# Learned estimates of DFT results for known or invented materials

1. YGa₇Mo₂₄S₄₈ (P2₁/m), interstitial S, in the growth that favours it most: ML-r²SCAN with HSE06 band edges (remark: further charges may be stable) formation energy with Fermi level in mid gap 1.91 eV
2. Cu₂InBSe₄ (I4̄), Th replacing B, in the growth that favours it most: ML-r²SCAN with HSE06 band edges (remark: further charges may be stable) formation energy with Fermi level in mid gap 2.64 eV